# Values estimated by a neural network for materials that may not exist (not calculations)

ZnIn4P4Se [R3m], T = 300 K
functional: ML-r2SCAN+rVV10
monoisotopic lattice thermal conductivity: 12.2 W/mK

Ra2La2Mg3BeN6 [P-1], temperature: 300
functional: ML-r²SCAN
isotopically pure average lattice thermal conductivity at room temperature (r2SCAN, BTE): 2.37 W/mK

LiCaP (lithium calcium phosphide) [Pnma]
functional: ML-r²SCAN
isotopically pure average lattice thermal conductivity at room temperature (r2SCAN, BTE): 5.3 W/mK

samarium scandate [Pnma], T = 300 K
functional: ML-r²SCAN
monoisotopic lattice thermal conductivity: 4.8 W/mK